Surrogate-model predictions

According to ML-estimated r2SCAN+rVV10, MgCu₂(100) (Fd3̄m) on a PtAl(100) (P2₁3) substrate has an ideal work of separation (W_sep) of 3.13 J/m².

At the ML-estimated r2SCAN+rVV10 level, Fd-3m YPt2(110) on P21/c MoO2(10-1) shows an ideal work of separation (W_sep) of 2.79 J/m².

At the ML-estimated r2SCAN+rVV10 level, Mo(100) (Im3̄m) on a GaSe(0001) (P6̄m2) substrate (remark: this method failed a lab check: work of separation) shows an ideal work of separation (W_sep) of 1.6 J/m².

At the ML-estimated r2SCAN+rVV10 level, Ac(100) (Fm3̄m) on a NbN(100) (Fm3̄m) substrate shows an ideal work of separation (W_sep) of 1.72 J/m².

According to ML-estimated r2SCAN+rVV10, Ru₇B₃(101̄0) (P6₃mc) on a Rb₂TeCl₆(100) (Fm3̄m) substrate (remark: this method failed a lab check: work of separation) has an ideal work of separation (W_sep) of 0.64 J/m².

At the ML-estimated r2SCAN+rVV10 level, TaN(112̄0) (P6̄2m) on a SrHg(100) (Pm3̄m) substrate shows an ideal work of separation (W_sep) of 2.48 J/m².

According to ML-estimated r2SCAN+rVV10, Ru(0001)/β-NaFeO2-type MgSiN₂(100) (remark: this method failed its lab check) has a separation work of 2.58 J/m².

At the ML-estimated r2SCAN+rVV10 level, P63/mcm Hf5Si3(10-10) on F-43m CuBr(110) (remark: this method failed a lab check: work of separation) shows an ideal work of separation (W_sep) of 2.29 J/m².

At the ML-estimated r2SCAN+rVV10 level, Pm-3m LaMg(111) on Pm-3m FeNi3(111) shows an ideal work of separation (W_sep) of 2.88 J/m².

At the ML-estimated r2SCAN+rVV10 level, Aea2 Si2CN4(100) on R-3m RbHoO2(10-14) shows an ideal work of separation (W_sep) of 1.16 J/m².

According to ML-estimated r2SCAN+rVV10, Pd(100) (Fm3̄m) on a BeS(100) (F4̄3m) substrate (remark: this method failed a lab check: work of separation) has an ideal work of separation (W_sep) of 1.83 J/m².

According to ML-estimated r2SCAN+rVV10, Ni(111) (Fm3̄m) on a TiGe₂(111) (Fddd) substrate has an ideal work of separation (W_sep) of 3 J/m².

According to ML-estimated r2SCAN+rVV10, Pm-3m MgAu(110) on Cmc21 Si2N2O(010) (remark: this method failed a lab check: work of separation) has an ideal work of separation (W_sep) of 1.79 J/m².

According to ML-estimated r2SCAN+rVV10, Ir(001)/TiAl-terminated antiperovskite-type Ti₃AlC(111) (remark: this method has passed no lab check, and failed one on pairs that react) has a separation work of 6.42 J/m².

According to ML-estimated r2SCAN+rVV10, YbSi₂(101̄1) (P6/mmm) on a PbTiO₃(110) (Pm3̄m) substrate (remark: this method failed a lab check: work of separation) has an ideal work of separation (W_sep) of 1.69 J/m².

At the ML-estimated r2SCAN+rVV10 level, TiN(100) (Fm3̄m) on a KSmS₂(101̄1) (R3̄m) substrate (remark: this method failed a lab check: work of separation) shows an ideal work of separation (W_sep) of 0.4 J/m².